crystal  symmetry  functional  long-wavelength refractive index
RaPdF6  #166  ML-r2SCAN shifted to the HSE06 gap  1.7
Ba2Ca2OSe2F2  #139  ML-r2SCAN shifted to the HSE06 gap  2.0
ZnMnAu2O6  C2/c  ML-r2SCAN+U shifted to the HSE06 gap  2.7
Cs2KAsO4  Imm2  ML-r2SCAN shifted to the HSE06 gap  1.6
Mg7O2(SbO6)(SbO4)  #74  ML-r2SCAN shifted to the HSE06 gap  1.8
Zn(NH3)2S4  #4  ML-r2SCAN+rVV10 shifted to the HSE06 gap  2.0
Ho2MgGe4O12  #2  ML-r2SCAN shifted to the HSE06 gap  1.8
Ca4SnAs4  Cc  ML-r2SCAN shifted to the HSE06 gap  3.0
CuZr2F11  P1  ML-r2SCAN shifted to the HSE06 gap  1.6
ordered ZnTe0.5S0.5  #156  ML-r2SCAN+rVV10 shifted to the HSE06 gap  2.5
K3Na2LiWO6  #9  ML-r2SCAN shifted to the HSE06 gap  1.7
Rb3MgPb2F9  #164  ML-r2SCAN+U shifted to the HSE06 gap  1.59
Na2TlAgCl6  #146  ML-r2SCAN+rVV10 shifted to the HSE06 gap  2.0
LiCo(CO3)F2  P63/m  ML-r2SCAN shifted to the HSE06 gap  1.7
Li2UF6  #189  ML-r2SCAN+U shifted to the HSE06 gap  1.57
HfW3O8  Ia-3  ML-r2SCAN shifted to the HSE06 gap  2.5
Ba6MgU3Ni2O18  #139  ML-r2SCAN shifted to the HSE06 gap  2.1
PbMgMnCl6  #163  ML-r2SCAN+U+rVV10 shifted to the HSE06 gap  1.9
Cs2KYH6  #156  ML-r2SCAN shifted to the HSE06 gap  1.7
BaCeCu2O2Te2  P4mm  ML-r2SCAN shifted to the HSE06 gap  3.1
FeOF  #166  ML-r2SCAN+U shifted to the HSE06 gap  1.9
K2PbTa2O7  #44  ML-r2SCAN shifted to the HSE06 gap  2.1
Sr4CuSi2As3O14  #26  ML-r2SCAN+U shifted to the HSE06 gap  1.7
C6H6BBrO2  #14  ML-r2SCAN+rVV10 shifted to the HSE06 gap  1.8